Properties predicted by machine learning (not first-principles results).

Ba3InBi3 [Cmce] by ML-r2SCAN+rVV10 -> predicted least direct gap with spin-orbit coupling 0.13 eV
Rb2CeAg2Se4 [No. 12] by ML-HSE06 -> predicted least direct gap with spin-orbit coupling 1.20 eV
Ag4Zr7S16 [R3m] by ML-r²SCAN -> predicted least direct gap with spin-orbit coupling 0.89 eV
TlAgPu2Cl8 [No. 15] by ML-r2SCAN+rVV10 -> predicted least direct gap with spin-orbit coupling 0.92 eV
BaGa10N2H8Cl2 [No. 12] by ML-r2SCAN+rVV10 -> predicted least direct gap with spin-orbit coupling 1.60 eV
La2PoGeF8 [Cm] by ML-HSE06 -> predicted least direct gap with spin-orbit coupling 2.72 eV
Li9Ag2O7 [No. 146] by ML-HSE06 -> predicted least direct gap with spin-orbit coupling 1.50 eV
Na2Hf2SnSe6 [No. 71] by ML-r2SCAN+rVV10 -> predicted least direct gap with spin-orbit coupling 1.26 eV
RbGeO2 [No. 33] by ML-GW (G0W0 from r2SCAN) -> predicted least direct gap with spin-orbit coupling 5.87 eV
Cs3KAg4As3P [No. 186] by ML-r2SCAN+rVV10 -> predicted least direct gap with spin-orbit coupling 0.82 eV
NaAgGa2Te4 [I-4] by ML-r2SCAN+rVV10 -> predicted least direct gap with spin-orbit coupling 1.23 eV
CsRbInCl5 [No. 107] by ML-r2SCAN+rVV10 -> predicted least direct gap with spin-orbit coupling 3.93 eV
Re2PCl13 [No. 11] by ML-HSE06 -> predicted least direct gap with spin-orbit coupling 2.51 eV
C14H14Cu2Cl2Sb4 [No. 15] by ML-HSE06 -> predicted least direct gap with spin-orbit coupling 2.45 eV
Rb2CdGeTe4 [No. 121] by ML-r2SCAN+rVV10 -> predicted least direct gap with spin-orbit coupling 1.05 eV
K7Ta(SO4)6 [R-3] by ML-r²SCAN -> predicted least direct gap with spin-orbit coupling 4.04 eV
Na3Ce2YSe6 [No. 12] by ML-r2SCAN+rVV10 -> predicted least direct gap with spin-orbit coupling 0.87 eV
CsIBr4 [No. 140] by ML-HSE06 -> predicted least direct gap with spin-orbit coupling 2.85 eV
Rb2ThBr5Cl [No. 107] by ML-r2SCAN+rVV10 -> predicted least direct gap with spin-orbit coupling 4.30 eV
SbOCl3 [No. 63] by ML-r2SCAN+rVV10 -> predicted least direct gap with spin-orbit coupling 2.06 eV
K2Ni(CN)2 [No. 136] by ML-r2SCAN+rVV10 -> predicted least direct gap with spin-orbit coupling 1.19 eV
Pb2Se3 [No. 14] by ML-GW (G0W0 from r2SCAN) -> predicted least direct gap with spin-orbit coupling 1.10 eV
Sr2ZnF6 [No. 71] by ML-r²SCAN -> predicted least direct gap with spin-orbit coupling 5.96 eV
Ca2NiBr6 [C2/m] by ML-r2SCAN+rVV10 -> predicted least direct gap with spin-orbit coupling 2.19 eV